Crystal, Symmetry, Case, Method, Remark, Result
Pt2In3, P-3m1, -, ML-r2SCAN+rVV10, -, K0 131 GPa
Si5As26Se53S16 glass, -, -, ML-HSE, a learned potential made the glass, estimated E_gap (excl. tail states) 2.39 eV
Sc2S3 (scandium(III) sulfide), C2/m, "Ga-for-Sc substitution, in the growth environment that most promotes this defect", ML-r2SCAN with HSE06 band edges, further charges may be stable, formation energy (EF = Eg/2) 0.69 eV
PrY7V8O32, I-4, "(110) surface, from the bulk band edges", ML-HSE, 4f levels left out, ionisation energy 8.30 eV
La4ZnAl, C2/m, -, ML-r²SCAN, -, modulus of rigidity 20.2 GPa
BaCo(TeO4)2, C2/m, -, "ML-HSE06, on the structure from r2SCAN+U", -, high-frequency dielectric constant 3.16
Co58H42 glass (mass density 2.368 g cm⁻³), -, -, ML-r2SCAN+rVV10, a learned potential made the glass, ΔE_form 0.27 eV per atom
Na3YSb2O6, P-3, -, ML-r²SCAN, -, K0 42.8 GPa